Rough figures, taken from calculations and perturbed at random

compound; symmetry; system; theory; result
hafnium(IV) oxide; Pca2_1, orthorhombic; As hopping between interstitial positions, polar orthorhombic, q = -1; approximate r2SCAN; migration barrier (along [1 0 0]) 0.92 eV
cubic yttrium sesquioxide; Ia-3, cubic; Si substitutional on Y neighboring a Ge substitutional on Y; approximate HSE06; transition level below conduction band (+3/+2) 5.24 eV